A fitted model's guesses (not simulated directly):

Li9In4As7 (P-1), temperature: 300 by ML-r2SCAN+rVV10 => isotope-pure κ_ph at T = 300 K, averaged over directions (BTE, r2SCAN) 1.15 W/m-K
La2Sn5 on GaAs(110) by ML-r2SCAN => specific interfacial energy 0.16 J/m²
triclinic SrCaCoGe6Rh (P-1, triclinic) by ML-r2SCAN => formation energy from the elements -0.41 eV atom⁻¹
a-Fe85Y8Co7 by ML-r2SCAN (remark: a learned potential made the glass; the modulus is about 15% above a fully relaxed glass's) => modulus of elasticity 122 GPa